{"formula": "Mg3Sb4Te9As2Se2S", "sg": "C2", "case": "at 300 K", "xc": "ML-r2SCAN+rVV10", "lattice thermal conductivity κ_pure of isotopically pure material [W/m·K]": 0.9}
{"formula": "Ba2Sm2SnS7", "sg": "R-3c", "case": "at 300 K", "xc": "ML-DFT-r2SCAN", "lattice thermal conductivity κ_pure of isotopically pure material [W/m·K]": 1.4}
{"formula": "Sm3Cu3Sb4", "sg": "I-43d", "case": "at 300 K", "xc": "ML-r2SCAN+rVV10", "lattice thermal conductivity κ_pure of isotopically pure material [W/m·K]": 2.8}
{"formula": "Rb2Ni2CoS4", "sg": "Fmmm", "xc": "ML-DFT-r2SCAN", "isotopically pure average lattice thermal conductivity at 300 K (r2SCAN, BTE) [W/m·K]": 2.4}
{"formula": "ordered Al4GeTe0.5Se0.5As2", "sg": "P-1", "xc": "ML-r2SCAN+rVV10", "isotopically pure average lattice thermal conductivity at 300 K (r2SCAN, BTE) [W/m·K]": 25}
{"formula": "AgBeGaTe3", "sg": "Cc", "case": "temperature: 300", "xc": "ML-r2SCAN+rVV10", "isotopically pure average lattice thermal conductivity at 300 K (r2SCAN, BTE) [W/m·K]": 3}
{"formula": "SrCu2F8", "sg": "C2", "case": "at 300 K", "xc": "ML-r2SCAN+U", "lattice thermal conductivity κ_pure of isotopically pure material [W/m·K]": 0.9}
{"formula": "CaLaZn(PO4)F4", "sg": "C2", "case": "at 300 K", "xc": "ML-DFT-r2SCAN", "lattice thermal conductivity κ_pure of isotopically pure material [W/m·K]": 1.3}
{"formula": "Ba18Ca2Sn3Te2O30", "sg": "R3m", "xc": "ML-DFT-r2SCAN", "isotopically pure average lattice thermal conductivity at 300 K (r2SCAN, BTE) [W/m·K]": 1.1}
{"formula": "MgGeN2", "sg": "Pna21", "case": "at 300 K", "xc": "ML-DFT-r2SCAN", "lattice thermal conductivity κ_pure of isotopically pure material [W/m·K]": 71}
{"formula": "CsMnBi", "sg": "P4/nmm", "xc": "ML-r2SCAN+rVV10", "isotopically pure average lattice thermal conductivity at 300 K (r2SCAN, BTE) [W/m·K]": 2.0}
{"formula": "NbOF3", "sg": "P-421m", "case": "at 300 K", "xc": "ML-r2SCAN+rVV10", "lattice thermal conductivity κ_pure of isotopically pure material [W/m·K]": 2.8}
{"formula": "SiON", "sg": "P6mm", "case": "at 300 K", "xc": "ML-r2SCAN+rVV10", "lattice thermal conductivity κ_pure of isotopically pure material [W/m·K]": 90}
{"formula": "Zn2InAsSe2", "sg": "P3m1", "case": "at 300 K", "xc": "ML-r2SCAN+rVV10", "lattice thermal conductivity κ_pure of isotopically pure material [W/m·K]": 11}
{"formula": "CsZn(SiO3)F", "sg": "P-6c2", "case": "at 300 K", "xc": "ML-DFT-r2SCAN", "lattice thermal conductivity κ_pure of isotopically pure material [W/m·K]": 1.7}
{"formula": "TbOBr", "sg": "P4/nmm", "xc": "ML-DFT-r2SCAN", "isotopically pure average lattice thermal conductivity at 300 K (r2SCAN, BTE) [W/m·K]": 6}
{"formula": "LiHoV4O12", "sg": "C2/c", "case": "at 300 K", "xc": "ML-DFT-r2SCAN", "lattice thermal conductivity κ_pure of isotopically pure material [W/m·K]": 1.7}
{"formula": "Sr3Ca3V2O8", "sg": "Pmm2", "case": "at 300 K", "xc": "ML-r2SCAN+U", "lattice thermal conductivity κ_pure of isotopically pure material [W/m·K]": 8}
{"formula": "PbBi2Te4", "sg": "C2/c", "case": "temperature: 300", "xc": "ML-r2SCAN+rVV10", "isotopically pure average lattice thermal conductivity at 300 K (r2SCAN, BTE) [W/m·K]": 0.7}
{"formula": "Al2Te3", "sg": "P3m1", "case": "at 300 K", "xc": "ML-r2SCAN+rVV10", "lattice thermal conductivity κ_pure of isotopically pure material [W/m·K]": 6}
{"formula": "Pb2TeSe", "sg": "R-3m", "case": "temperature: 300", "xc": "ML-r2SCAN+rVV10", "isotopically pure average lattice thermal conductivity at 300 K (r2SCAN, BTE) [W/m·K]": 1.1}
{"formula": "RbPuF5", "sg": "C2/c", "case": "at 300 K", "xc": "ML-DFT-r2SCAN", "lattice thermal conductivity κ_pure of isotopically pure material [W/m·K]": 1.0}
{"formula": "KRaBiO4", "sg": "I4mm", "case": "temperature: 300", "xc": "ML-DFT-r2SCAN", "isotopically pure average lattice thermal conductivity at 300 K (r2SCAN, BTE) [W/m·K]": 2.2}
{"formula": "V4Cd3CoO14", "sg": "Pcca", "case": "at 300 K", "xc": "ML-DFT-r2SCAN", "lattice thermal conductivity κ_pure of isotopically pure material [W/m·K]": 1.7}
{"formula": "MgCdPdO4", "sg": "Imma", "case": "at 300 K", "xc": "ML-DFT-r2SCAN", "lattice thermal conductivity κ_pure of isotopically pure material [W/m·K]": 17}
{"formula": "CsGa3", "sg": "I-4m2", "case": "at 300 K", "xc": "ML-DFT-r2SCAN", "lattice thermal conductivity κ_pure of isotopically pure material [W/m·K]": 1.5}
{"formula": "Fr2LiVO4", "sg": "Cmc21", "case": "at 300 K", "xc": "ML-DFT-r2SCAN", "lattice thermal conductivity κ_pure of isotopically pure material [W/m·K]": 0.9}
{"formula": "Sr2BiIn3O8", "sg": "R3m", "case": "at 300 K", "xc": "ML-DFT-r2SCAN", "lattice thermal conductivity κ_pure of isotopically pure material [W/m·K]": 4}
{"formula": "GaTaO4", "sg": "R-3m", "case": "at 300 K", "xc": "ML-DFT-r2SCAN", "lattice thermal conductivity κ_pure of isotopically pure material [W/m·K]": 8}
{"formula": "Gd2Zn2O5", "sg": "Pnma", "case": "at 300 K", "xc": "ML-DFT-r2SCAN", "lattice thermal conductivity κ_pure of isotopically pure material [W/m·K]": 4}
{"formula": "Ni2NbInO6", "sg": "Pnma", "case": "at 300 K", "xc": "ML-r2SCAN+U", "lattice thermal conductivity κ_pure of isotopically pure material [W/m·K]": 6}
{"formula": "Bi3FeO7", "sg": "P21/m", "case": "at 300 K", "xc": "ML-DFT-r2SCAN", "lattice thermal conductivity κ_pure of isotopically pure material [W/m·K]": 1.9}